Output of a DFT surrogate for known or invented materials (not simulated directly):

ML-DFT (r2SCAN) predicts that non-crystalline Co–B–C (70 at.% Co, 16 at.% B and 14 at.% C) (remark: a learned potential made the glass) has a density of 8.07 g/cm³. ML-r²SCAN+rVV10 with HSE06 band edges gives the WSi2(110)–1L ZrSe2 interface (remark: this method failed a lab check) an electron barrier of 0.30 eV. ML-DFT (r2SCAN) gives the (01-13) face of TlGa15As16 (thallium gallium arsenide) in No. 156 a surface energy of 0.66 J/m². ML-HSE06 + SOC predicts that the interface of Hg0.375Zn0.375Cd0.25S0.125Se0.5625Te0.3125 with ZnTe0.5625S0.4375, strained to CdSe (110) (remark: this method failed a lab check) has an electron barrier from the first layer into the second of 0.79 eV.